{"compound": "glassy Si0.77Mg0.21La0.02OxNy (N/(N+O) = 0.83)", "method": "ML-r²SCAN", "remark": "a learned potential made the glass", "zero-frequency dielectric constant": 9.5}
{"compound": "MgSrNa2F6", "space_group": "P21/c", "method": "ML-r²SCAN", "average electron effective mass [m₀]": 0.54}
{"compound": "interface between Ni2Si and CdS(10-10)", "method": "ML-r²SCAN", "interfacial energy γ [J/m2]": 1.49}
{"compound": "glassy As19Ge22Se59", "method": "ML-r2SCAN+D3", "remark": "a learned potential made the glass", "estimated Eg (without band tails) [eV]": 1.72}